Estimated by a model fitted to DFT

When the nearest-neighbour pair of the V_Si defect and the W-on-Si substitution in hafnon, HfSiO4 is calculated with surrogate HSE06, the binding energy (positive if they attract) (W_Si(0) + v_Si(-4) → W_Si–v_Si(-4)) is 0.24 eV.
When Ca substituting for Si adjacent to a single C atom replacing O in α-quartz SiO2 is calculated with ML-estimated HSE06, the pair binding energy at total charge 0 is 4.95 eV.